Approximate values from a learned model for possibly hypothetical materials (not first-principles results)

* amorphous P14Ge3Te43Se40: ML-r²SCAN with HSE06's shift (remark: a learned potential made the glass; this method failed a lab check) estimated E_g (Tauc) 0.8 eV